Estimates for ideal, clean interfaces

## cubic Cs2SnCl6(111) with a hexagonal Dy(0001) overlayer
estimated r2SCAN+rVV10 results
remark: this method failed a lab check: work of separation
interface separation energy: 1.55 J/m^2

## orthorhombic NiFe2O4(100) [spinel (110)] with a tetragonal AlGaAs2(112) [zincblende (110)] overlayer
estimated r2SCAN+rVV10 results
interface separation energy: 1.71 J/m^2